the SrTi<sub>0.75</sub>Ge<sub>0.25</sub>O<sub>3</sub>–KNb<sub>0.75</sub>Sb<sub>0.25</sub>O<sub>3</sub> heterointerface, coherently strained to (001)-oriented La<sub>0.5</sub>Bi<sub>0.5</sub>Al<sub>0.25</sub>In<sub>0.75</sub>O<sub>3</sub> was studied in an ML model of a dielectric-dependent hybrid with spin–orbit coupling (remark: this method failed a lab check), where its valence-band offset (first layer minus the second layer) equals 0.36 eV.

Within an ML model of a dielectric-dependent hybrid with spin–orbit coupling, the LaScO<sub>3</sub>–YGa<sub>0.25</sub>Lu<sub>0.75</sub>O<sub>3</sub> heterointerface, coherently strained to (001)-oriented GdScO<sub>3</sub> (remark: this method failed a lab check) is found to have a valence-band offset (first layer minus the second layer) of -0.36 eV.

the KTaO<sub>3</sub>–KSbO<sub>3</sub> heterointerface, coherently strained to (001)-oriented K<sub>0.5</sub>Ag<sub>0.5</sub>NbO<sub>3</sub> was studied in an ML model of a dielectric-dependent hybrid with spin–orbit coupling (remark: this method failed a lab check), where its valence-band offset (first layer minus the second layer) equals 0.09 eV.

the SrSn<sub>0.75</sub>Ti<sub>0.25</sub>O<sub>3</sub>–Ca<sub>0.5</sub>Pb<sub>0.5</sub>Zr<sub>0.5</sub>Hf<sub>0.5</sub>O<sub>3</sub> heterointerface, coherently strained to (001)-oriented Ba<sub>0.5</sub>Ca<sub>0.5</sub>Zr<sub>0.75</sub>Ti<sub>0.25</sub>O<sub>3</sub> was studied in an ML model of a dielectric-dependent hybrid with spin–orbit coupling (remark: this method failed a lab check), where its valence-band offset (first layer minus the second layer) equals -1.40 eV.

Within an ML model of a dielectric-dependent hybrid with spin–orbit coupling, β-Al1.5In0.25Ga0.25O3/β-Al1.25Ga0.75O3 on β-Al1.5Ga0.5O3(010) (remark: this method failed a lab check) is found to have a valence-band offset (first layer minus the second layer) of -0.10 eV.

the Sr<sub>0.5</sub>Pb<sub>0.5</sub>SnO<sub>3</sub>–KTaO<sub>3</sub> heterointerface, coherently strained to (001)-oriented KTaO<sub>3</sub> was studied in an ML model of a dielectric-dependent hybrid with spin–orbit coupling (remark: this method failed a lab check), where its valence-band offset (first layer minus the second layer) equals 0.65 eV.

Within an ML model of a dielectric-dependent hybrid with spin–orbit coupling, the La<sub>0.5</sub>Y<sub>0.5</sub>Al<sub>0.5</sub>Sc<sub>0.5</sub>O<sub>3</sub>–K<sub>0.5</sub>Na<sub>0.5</sub>Ta<sub>0.5</sub>Nb<sub>0.5</sub>O<sub>3</sub> heterointerface, coherently strained to (001)-oriented SrTiO<sub>3</sub> (remark: this method failed a lab check) is found to have a valence-band offset (first layer minus the second layer) of -0.03 eV.

Within an ML model of a dielectric-dependent hybrid with spin–orbit coupling, the β-Al<sub>0.5</sub>In<sub>0.5</sub>GaO<sub>3</sub>–β-Al<sub>0.25</sub>Ga<sub>1.75</sub>O<sub>3</sub> heterointerface, coherently strained to (−201)-oriented β-Ga<sub>2</sub>O<sub>3</sub> (remark: this method failed a lab check) is found to have a valence-band offset (first layer minus the second layer) of 0.42 eV.

the β-Al<sub>0.75</sub>Ga<sub>1.25</sub>O<sub>3</sub>–β-Al<sub>1.5</sub>In<sub>0.5</sub>O<sub>3</sub> heterointerface, coherently strained to (010)-oriented β-Al<sub>0.25</sub>Ga<sub>1.75</sub>O<sub>3</sub> was studied in an ML model of a dielectric-dependent hybrid with spin–orbit coupling (remark: this method failed a lab check), where its valence-band offset (first layer minus the second layer) equals 0.26 eV.

the CaSn<sub>0.75</sub>Ge<sub>0.25</sub>O<sub>3</sub>–CaSnO<sub>3</sub> heterointerface, coherently strained to (001)-oriented SrTiO<sub>3</sub> was studied in an ML model of a dielectric-dependent hybrid with spin–orbit coupling (remark: this method failed a lab check), where its valence-band offset (first layer minus the second layer) equals 0.14 eV.

the PbHfO<sub>3</sub>–Ba<sub>0.5</sub>Pb<sub>0.5</sub>SnO<sub>3</sub> heterointerface, coherently strained to (001)-oriented Ca<sub>0.5</sub>Pb<sub>0.5</sub>HfO<sub>3</sub> was studied in an ML model of a dielectric-dependent hybrid with spin–orbit coupling (remark: this method failed a lab check), where its valence-band offset (first layer minus the second layer) equals 0.86 eV.

the PbTiO<sub>3</sub>–La<sub>0.5</sub>Bi<sub>0.5</sub>GaO<sub>3</sub> heterointerface, coherently strained to (001)-oriented Sr<sub>0.5</sub>Pb<sub>0.5</sub>Zr<sub>0.5</sub>Ti<sub>0.5</sub>O<sub>3</sub> was studied in an ML model of a dielectric-dependent hybrid with spin–orbit coupling (remark: this method failed a lab check), where its valence-band offset (first layer minus the second layer) equals 0.51 eV.

Within an ML model of a dielectric-dependent hybrid with spin–orbit coupling, the β-Ga<sub>2</sub>O<sub>3</sub>–β-AlGaO<sub>3</sub> heterointerface, coherently strained to (−201)-oriented β-In<sub>0.25</sub>Ga<sub>1.75</sub>O<sub>3</sub> (remark: this method failed a lab check) is found to have a valence-band offset (first layer minus the second layer) of 0.15 eV.

Within an ML model of a dielectric-dependent hybrid with spin–orbit coupling, YScO3/Ba0.5Sr0.5Sn0.25Ti0.75O3 on Ba0.5Pb0.5TiO3(001) (remark: this method failed a lab check) is found to have a valence-band offset (first layer minus the second layer) of -0.02 eV.

Within an ML model of a dielectric-dependent hybrid with spin–orbit coupling, SrSn0.25Ti0.75O3/PbHf0.5Ge0.5O3 on PbHfO3(001) (remark: this method failed a lab check) is found to have a valence-band offset (first layer minus the second layer) of -0.59 eV.

the β-Al<sub>0.5</sub>Ga<sub>1.5</sub>O<sub>3</sub>–β-Al<sub>1.25</sub>In<sub>0.25</sub>Ga<sub>0.5</sub>O<sub>3</sub> heterointerface, coherently strained to (010)-oriented β-Al<sub>0.75</sub>Ga<sub>1.25</sub>O<sub>3</sub> was studied in an ML model of a dielectric-dependent hybrid with spin–orbit coupling (remark: this method failed a lab check), where its valence-band offset (first layer minus the second layer) equals 0.21 eV.

Within an ML model of a dielectric-dependent hybrid with spin–orbit coupling, the Sr<sub>0.5</sub>Ca<sub>0.5</sub>Hf<sub>0.75</sub>Sn<sub>0.25</sub>O<sub>3</sub>–LaScO<sub>3</sub> heterointerface, coherently strained to (001)-oriented LaScO<sub>3</sub> (remark: this method failed a lab check) is found to have a valence-band offset (first layer minus the second layer) of -0.63 eV.

Within an ML model of a dielectric-dependent hybrid with spin–orbit coupling, Ca0.5Pb0.5TiO3/LaScO3 on SrTiO3(001) (remark: this method failed a lab check) is found to have a valence-band offset (first layer minus the second layer) of 1.29 eV.

the KNbO<sub>3</sub>–CaZrO<sub>3</sub> heterointerface, coherently strained to (001)-oriented YLuO<sub>3</sub> was studied in an ML model of a dielectric-dependent hybrid with spin–orbit coupling (remark: this method failed a lab check), where its valence-band offset (first layer minus the second layer) equals 0.61 eV.

the LaScO<sub>3</sub>–Ba<sub>0.5</sub>Sr<sub>0.5</sub>TiO<sub>3</sub> heterointerface, coherently strained to (001)-oriented LSAT was studied in an ML model of a dielectric-dependent hybrid with spin–orbit coupling (remark: this method failed a lab check), where its valence-band offset (first layer minus the second layer) equals -0.15 eV.

Within an ML model of a dielectric-dependent hybrid with spin–orbit coupling, the BiSc<sub>0.75</sub>In<sub>0.25</sub>O<sub>3</sub>–SrHfO<sub>3</sub> heterointerface, coherently strained to (001)-oriented PrScO<sub>3</sub> (remark: this method failed a lab check) is found to have a valence-band offset (first layer minus the second layer) of 1.27 eV.

the β-In<sub>0.5</sub>Ga<sub>1.5</sub>O<sub>3</sub>–β-Al<sub>0.5</sub>Ga<sub>1.5</sub>O<sub>3</sub> heterointerface, coherently strained to (001)-oriented β-Al<sub>0.5</sub>In<sub>0.25</sub>Ga<sub>1.25</sub>O<sub>3</sub> was studied in an ML model of a dielectric-dependent hybrid with spin–orbit coupling (remark: this method failed a lab check), where its valence-band offset (first layer minus the second layer) equals 0.07 eV.

Within an ML model of a dielectric-dependent hybrid with spin–orbit coupling, the LaScO<sub>3</sub>–CaTiO<sub>3</sub> heterointerface, coherently strained to (001)-oriented GdScO<sub>3</sub> (remark: this method failed a lab check) is found to have a valence-band offset (first layer minus the second layer) of -0.07 eV.

Within an ML model of a dielectric-dependent hybrid with spin–orbit coupling, the β-In<sub>0.25</sub>Ga<sub>1.75</sub>O<sub>3</sub>–β-AlIn<sub>0.25</sub>Ga<sub>0.75</sub>O<sub>3</sub> heterointerface, coherently strained to (010)-oriented β-In<sub>2</sub>O<sub>3</sub> (remark: this method failed a lab check) is found to have a valence-band offset (first layer minus the second layer) of 0.08 eV.